# Properties predicted by machine learning for real and hypothetical materials (not simulated directly)

When Li$_{\mathrm{Ca}}$ in Ca$_2$(Se$_2$O$_5$)(SeO$_3$) in P$\bar{1}$, no. 2 is calculated with ML-r2SCAN with HSE06 band edges (remark: further charges may be stable), the acceptor level (0/−) above E$_v$ is 1.49 eV.